Machine-learning estimates, not calculations

[ML-estimated r2SCAN+rVV10] Y(0001)/TiSi(001) (FeB type) (remark: this method has passed no lab check, and failed one on pairs that react): ideal work of separation (W_sep) = 2.77 J/m^2
[ML-estimated r2SCAN+rVV10] hexagonal Tm(10-10)/hexagonal Sr(0001) interface: separation work = 1.39 J/m^2
[ML-estimated r2SCAN+rVV10] Sr(001)/RhSi(110) (FeSi type) (remark: this method has passed no lab check, and failed one on pairs that react): ideal work of separation (W_sep) = 2.03 J/m^2
[ML-estimated r2SCAN+rVV10] tetragonal TiH2(101)/cubic CoAl(110) interface: separation work = 2.72 J/m^2
[ML-estimated r2SCAN+rVV10] orthorhombic SrH2(100)/chalcopyrite CaGeN2(110) interface: separation work = 1.3 J/m^2
[ML-estimated r2SCAN+rVV10] hexagonal MoC(10-10)/tetragonal Nb3B2(111) interface: separation work = 5.23 J/m^2
[ML-estimated r2SCAN+rVV10] antifluorite Rh2P(100)/cubic ZrB12(100) interface: separation work = 4.92 J/m^2
[ML-estimated r2SCAN+rVV10] hexagonal Pt2B(10-10)/antiperovskite Sr3BiN(110) interface (remark: this method failed a lab check: work of separation): separation work = 1.41 J/m^2
[ML-estimated r2SCAN+rVV10] hexagonal BaAgSb(10-10)/β-Mg2V2O7(001) interface: separation work = 0.67 J/m^2
[ML-estimated r2SCAN+rVV10] tetragonal Ni2B(211)/cubic YMg(110) interface: separation work = 3.66 J/m^2
[ML-estimated r2SCAN+rVV10] Cu3Au(111)/Mg-ended MgB2(0001) (aluminium diboride type) (remark: this method has passed no lab check, and failed one on pairs that react): ideal work of separation (W_sep) = 2.75 J/m^2
[ML-estimated r2SCAN+rVV10] orthorhombic IrSi(011)/tetragonal MoSi2(101) interface: separation work = 3.04 J/m^2
[ML-estimated r2SCAN+rVV10] cubic TaN(100)/cubic NbC(100) interface: separation work = 3.91 J/m^2
[ML-estimated r2SCAN+rVV10] Mo(110)/LaGaO3(010) (orthorhombic perovskite type) (remark: this method failed a lab check: a work of adhesion's change between two substrates): ideal work of separation (W_sep) = 2.88 J/m^2
[ML-estimated r2SCAN+rVV10] α-Pt2Si(101)/tetragonal CdGeAs2(110) interface (remark: this method failed a lab check: work of separation): separation work = 1.73 J/m^2
[ML-estimated r2SCAN+rVV10] cubic SrTiO3(100)/monoclinic Sc2Si2O7(110) interface: separation work = 1.33 J/m^2
[ML-estimated r2SCAN+rVV10] cubic YPd3(111)/rocksaline MgMoN2(0001) interface (remark: this method failed a lab check: work of separation): separation work = 3.16 J/m^2
[ML-estimated r2SCAN+rVV10] α-MoGe2(001)/hexagonal Ru(0001) interface: separation work = 4.19 J/m^2
[ML-estimated r2SCAN+rVV10] C15 ScNi2(111)/hexagonal Ti(0001) interface: separation work = 4.93 J/m^2
[ML-estimated r2SCAN+rVV10] orthorhombic GeSe(001)/cubic Cu3NbS4(110) interface: separation work = 0.51 J/m^2
[ML-estimated r2SCAN+rVV10] body-centered tetragonal In(110)/cubic HfC(100) interface: separation work = 1.58 J/m^2
[ML-estimated r2SCAN+rVV10] orthorhombic AlInN2(100) [wurtzite (11-20)]/orthorhombic Au2O3(010) interface: separation work = 2.94 J/m^2
[ML-estimated r2SCAN+rVV10] hexagonal Co(10-10)/tetragonal Ca4Sb2O(001) interface (remark: this method failed a lab check: work of separation): separation work = 1.49 J/m^2
[ML-estimated r2SCAN+rVV10] tetragonal SrNb4O6(001)/trigonal Ti2O(0001) interface: separation work = 2.82 J/m^2
[ML-estimated r2SCAN+rVV10] C15 YRh2(111)/rhombohedral PdCoO2(0001) interface: separation work = 4.57 J/m^2
[ML-estimated r2SCAN+rVV10] cubic CuCl(110)/cubic BaF2(110) interface: separation work = 0.2 J/m^2
[ML-estimated r2SCAN+rVV10] rhombohedral AlF3(01-12)/tetragonal Sr4P2O(001) interface: separation work = 0.7 J/m^2
[ML-estimated r2SCAN+rVV10] cubic SrTl(111)/cubic SiC2N4(100) interface (remark: this method failed a lab check: work of separation): separation work = 1.88 J/m^2
[ML-estimated r2SCAN+rVV10] La(001)/NaTaO3(010) (orthorhombic perovskite type) (remark: this method failed a lab check: a work of adhesion's change between two substrates): ideal work of separation (W_sep) = 1.17 J/m^2
[ML-estimated r2SCAN+rVV10] B27-TiB(101)/orthorhombic AgCu2PS4(010) interface (remark: this method failed a lab check: work of separation): separation work = 3.31 J/m^2
[ML-estimated r2SCAN+rVV10] P213 CoSi(110) on R-3m KLaS2(10-14) (remark: this method failed a lab check: work of separation): separation work = 0.84 J/m^2
[ML-estimated r2SCAN+rVV10] Fm-3m LaSe(100) on P63/mmc Li3P(0001) (remark: this method failed a lab check: work of separation): separation work = 0.53 J/m^2